Learned estimates of DFT results for possibly hypothetical materials (not first-principles results):

[ML-r²SCAN+rVV10 shifted to the HSE06 gap] BiGaBr6 (space group P-43m): absorption threshold for vertical transitions at α = 10 μm⁻¹ = 4.00 eV
[ML-r2SCAN] trigonal Pr4SeSO4 (space group #164), at 300 K: lattice contribution to the thermal diffusivity = 4.3 mm²/s
[ML-r2SCAN] orthorhombic IrPt3Al intermetallic (space group #63): largest principal value of ωp = 4.45 eV
[ML-r2SCAN] UO2I2 (space group Pnma), at 300 K: lattice thermal conductivity κL for 100 nm grains = 1.20 W m-1 K-1
[ML-r²SCAN+rVV10] orthorhombic Ge4AsP7S28 (space group #70): energy offset of the second conduction band from the first = 0.00 eV
[ML-r²SCAN+rVV10] hexagonal WSnTe2S2 (space group #187): bulk modulus (K) = 24 GPa
[ML-r²SCAN+rVV10] Ba6Zr2Ga (space group Fmmm): energy of the lowest plasmon mode = 8.1 eV
[ML-r2SCAN] monoclinic Rh4V3Mo4 intermetallic (space group #12): bare intraband plasma frequency ħω_p = 4.01 eV